Compound	Theory	Remark	Estimated optical band gap E_g from the Tauc plot [eV]
amorphous Se48Ge36Te16	ML-r2SCAN with HSE06's shift	a learned potential made the glass; this method failed a lab check	1.02
amorphous Te43Sb29As28	ML-r2SCAN with HSE06's shift	a learned potential made the glass; this method failed a lab check	0.58
amorphous SiO2-ZrO2-CaO (molar ratio 78:11:11)	ML-r2SCAN with HSE06's shift	a learned potential made the glass; this method failed a lab check	6.04
amorphous Ir50Al18La16Mg16 oxynitride with 47% N	ML-r2SCAN with HSE06's shift	a learned potential made the glass; this method failed a lab check	3.04
amorphous Se65Ag19Te16	ML-r2SCAN with HSE06's shift	a learned potential made the glass; this method failed a lab check	0.61
amorphous Nb2O5–La2O3–Bi2O3–SiO2 (63.2 mol% Nb2O5, 15.1 mol% La2O3, 10.4 mol% Bi2O3, 11.3 mol% SiO2)	ML-r2SCAN with HSE06's shift	a learned potential made the glass; this method failed a lab check	4.17
amorphous SiO2–La2O3–CaO–Li2O (80 mol% SiO2, 8.3 mol% La2O3, 8.9 mol% CaO, 2.8 mol% Li2O)	ML-r2SCAN with HSE06's shift	a learned potential made the glass; this method failed a lab check	6.63
amorphous TiO2–Al2O3–La2O3 (55.1 mol% TiO2, 24.6 mol% Al2O3, 20.3 mol% La2O3)	ML-r2SCAN with HSE06's shift	a learned potential made the glass; this method failed a lab check	4.52
amorphous Se65Ge26Sb9	ML-r2SCAN with HSE06's shift	a learned potential made the glass; this method failed a lab check	1.63
amorphous HfO2-Ta2O5-Al2O3 (molar ratio 94.2:3.7:2.1)	ML-r2SCAN with HSE06's shift	a learned potential made the glass; this method failed a lab check	5.21
amorphous Se41Si36S15Zr8	ML-r2SCAN with HSE06's shift	a learned potential made the glass; this method failed a lab check	2.01
amorphous S49Ge38Te13	ML-r2SCAN with HSE06's shift	a learned potential made the glass; this method failed a lab check	1.29
amorphous Ru50B42Sn8 oxide	ML-r2SCAN with HSE06's shift	a learned potential made the glass; this method failed a lab check	3.54
amorphous Ga12Y15S73	ML-r2SCAN with HSE06's shift	a learned potential made the glass; this method failed a lab check	2.45
amorphous HfO2-CaO (molar ratio 76:24)	ML-r2SCAN with HSE06's shift	a learned potential made the glass; this method failed a lab check	5.57
amorphous Te76Ta13S11	ML-r2SCAN with HSE06's shift	a learned potential made the glass; this method failed a lab check	0.75